crystal  symmetry  system  method  remark  result
Bi2P4O13  C2/c  interstitial Ru  ML-r²SCAN with HSE06 band edges  further charges may be stable  (+/0) CTL above the VBM 3.28 eV
Y$_{2}$Fe$_{3}$Al$_{5}$  Ibam, #72  -  ML-DFT (r2SCAN)  -  formation energy -0.30 eV/atom